Crystal & Symmetry & Functional & Hole mass [m_e] \\
\hline
C4H11NO3S & P21/c & ML-r2SCAN+rVV10 & 13.5 \\
KC4O2Br2 & P21/c & ML-r2SCAN+rVV10 & 3.8 \\